Estimates, from a fitted model

For each compound: ML-estimated band gap [eV]; ML-estimated atomic volume Ω [Å³]; ML-estimated incompressibility [GPa]
Sr2Ni0.94Zn0.06TeO6: 3.9, 12.3, 142
EuY2O4 (europium yttrium oxide): 2.7, 14.8, 127
Lu1.4Gd0.6O3 (lutetium gadolinium oxide): 5.5, 14.4, 149
ScOCl: 5.7, 17.9, 42.5
Sr2Hf3S8: 1.9, 23, 63
HgH8Hf2S2I2N4: 2.5, 16.6, 22.4
YbCsCdS3 (Cmcm): 2.7, 28, 30.8
InCuSe1.36S0.64: 1.1, 23, 60